# Neural-network predictions (not first-principles results)

We ran ML-r²SCAN+U on the (111) surface of Li5MnF8 (space group Cmmm) (from the bulk band edges) and found that its ionization potential (IP) is 6.36 eV.